Estimates, from a fitted model

For each compound: ML-estimated modulus of rigidity [GPa]; ML-estimated highest Raman-active frequency [cm-1]; ML-estimated volume per atom [Å³]; ML-estimated Debye temperature θ_D [K]; ML-estimated Young's modulus [GPa]
Rb2HfMo3O12: 17, 980, 17.67, 250, 43.8
FeBMo: 160, 604, 10.37, 610, 411
KBaF3: 19, 303, 20.4, 280, 49.2
Zr4FeIr3: 62, 235, 17.56, 280, 168
Sr3CaZn2Ag3Sb5: 25, 195, 26.7, 220, 64
Fe0.91Cu0.09: 68, 315, 12.04, 420, 179
Ti2BS: 110, 618, 13.09, 650, 270
Ge0.96Ga0.04: 41, 303, 22.8, 340, 99
CaS0.8Se0.2: 41, 265, 23.7, 400, 97
AlZnCuSe3: 29, 379, 21.9, 270, 76
Ta0.99Nb0.01 (No. 229): 69, 176, 18.04, 250, 180
SbS: 16, 302, 25.5, 200, 37.5
ZrFFe: 64, 371, 13.91, 410, 168
MnTcO3: 67, 658, 11.00, 490, 172
K2Mn3Ti2H2O10: 43, 1662, 11.80, 440, 108
InH3: 12, 2179, 14.14, 230, 28.9
Y2Ga4Ge2O13: 62, 872, 11.88, 490, 169
ErCaPO: 58, 454, 18.79, 380, 141
Pb0.91Cd0.09F2: 22, 345, 16.70, 210, 56
Ti3Si0.9Ge0.1C2 (P63/mmc): 140, 679, 12.00, 780, 335
CF3: 5.3, 1446, 13.19, 210, 12.9
Mn3As4: 36, 254, 17.55, 290, 92
Cu5.4Sn5Rh0.6: 41, 234, 17.54, 280, 116
Fe2NiN: 62, 590, 10.34, 390, 166
NaB2: 61, 1001, 11.65, 770, 143
AlCdCuS3: 27, 466, 20.5, 290, 72
Al6P: 40, 414, 18.20, 460, 104
MnNbMo (Im-3m): 90, 309, 15.07, 400, 238
Co0.24Fe2.76O4: 64, 653, 10.30, 540, 176
Ca2TiSi2O8: 42, 1022, 12.36, 530, 109
VCoNi: 90, 288, 11.53, 480, 237
Tl2AgIr2I9: 9, 183, 35.3, 110, 22.1